Surrogate-model predictions

At the estimated HSE06 level, a complex of an iron interstitial defect and a copper-for-silicon substitution in alpha-quartz SiO2 [P3_221, trigonal] shows a binding energy (positive if they attract) (Cu_Si(-3) + Fe_i(0) → Cu_Si–Fe_i(-3)) of 1.07 eV.

According to ML-predicted HSE06, Sc on Ga's site next to interstitial Cr in wurtzite GaN [P63mc] has a binding energy (positive if they attract) (between neutral defects) of 0.41 eV.

According to estimated HSE06, a complex of a titanium-for-hafnium substitution and a calcium-for-hafnium substitution in ferroelectric orthorhombic HfO2 has a binding energy (positive if they attract) (Ca_Hf(0) + Ti_Hf(+1) → Ca_Hf–Ti_Hf(+1)) of 0.57 eV.

According to ML-predicted HSE06, a complex of an oxygen-on-beryllium antisite defect and a carbon-for-beryllium substitution in wurtzite BeO [P6_3mc, hexagonal] has a binding energy (positive if they attract) (C_Be(0) + O_Be(-1) → C_Be–O_Be(-1)) of 3.36 eV.

At the estimated HSE06 level, F on N's site next to a vacancy of B in BN [F-43m] shows a binding energy (positive if they attract) (F_N(+1) + v_B(-2) → F_N–v_B(-1)) of 5.38 eV.

According to surrogate HSE06, Ge on Zr's site next to Mn on Zr's site in monoclinic ZrO2 [P21/c] has a binding energy (positive if they attract) (between neutral defects) of 0.18 eV.

According to surrogate HSE06, a complex of an iron-for-aluminum substitution and a carbon-for-oxygen substitution in α-Al2O3 [R-3c, rhombohedral] has a binding energy (positive if they attract) (Fermi level at the valence band's top) of -1.04 eV.

According to ML-HSE06, a complex of a selenium-for-germanium substitution and a gallium-for-silicon substitution in zinc-blende SiGe (an ordered alloy) has a binding energy (positive if they attract) (between neutral defects) of 1.62 eV.

According to ML-estimated HSE06, P on C's site next to Sb on Si's site in 4H-SiC [P63mc] has a binding energy (positive if they attract) (Fermi level at mid-gap) of -0.74 eV.

According to ML-estimated HSE06, a complex of a copper interstitial defect and a carbon-for-zinc substitution in wurtzite ZnO [P6_3mc, hexagonal] has a binding energy (positive if they attract) (C_Zn(0) + Cu_i(+1) + e⁻ → C_Zn–Cu_i(0)) of 1.42 eV.

According to ML-predicted HSE06, Sn on Al's site next to Zr on Al's site in wurtzite AlN [P63mc] has a binding energy (positive if they attract) (Fermi level at the valence band's top) of -0.55 eV.

At the surrogate HSE06 level, a vacancy of S next to interstitial Na in 2H-MoS2 [P63/mmc] shows a binding energy (positive if they attract) (between neutral defects) of 1.42 eV.